Surrogate-model predictions

## Cr(110) grown on RuGa2(111)
ML-predicted r²SCAN+rVV10 results
remark: this method failed a lab check: work of separation
work of separation (WoS): 3.09 J/m^2

## TbN(100) grown on SrTiN2(001)
ML-predicted r²SCAN+rVV10 results
work of separation (WoS): 0.78 J/m^2

## NbIr3(111) grown on Ba3As2O8(0001)
ML-predicted r²SCAN+rVV10 results
remark: this method failed a lab check: work of separation
work of separation (WoS): 0.96 J/m^2

## Mo(100) grown on Ti2C(100)
ML-predicted r²SCAN+rVV10 results
work of separation (WoS): 5.76 J/m^2

## hexagonal Co(10-10) grown on KH(100)
ML-predicted r²SCAN+rVV10 results
remark: this method failed a lab check: work of separation
work of separation (WoS): 1.45 J/m^2

## Fd-3m LaPt2(111) on R-3 ZnGeO3(0001)
ML-predicted r²SCAN+rVV10 results
remark: this method failed a lab check: work of separation
work of separation (WoS): 2.17 J/m^2

## Fm-3m TaC(100) on Fd-3m PrMg2(100)
ML-predicted r²SCAN+rVV10 results
work of separation (WoS): 2.2 J/m^2

## SrO(100) grown on SrSnO3(101)
ML-predicted r²SCAN+rVV10 results
work of separation (WoS): 1.22 J/m^2

## IrGe(001) grown on RhTe(10-10)
ML-predicted r²SCAN+rVV10 results
work of separation (WoS): 1.37 J/m^2

## Ti5Te4(110) grown on SrZn2As2(0001)
ML-predicted r²SCAN+rVV10 results
remark: this method failed a lab check: work of separation
work of separation (WoS): 0.66 J/m^2

## TaB2(0001) grown on BaMg2Sb2(0001)
ML-predicted r²SCAN+rVV10 results
remark: this method failed a lab check: work of separation
work of separation (WoS): 2.16 J/m^2

## Ce(111) on ZnO(10−10) (wurtzite structure)
ML-predicted r²SCAN+rVV10 results
remark: this method failed a lab check: a work of adhesion's change between two substrates
interfacial cleavage energy: 2.04 J/m^2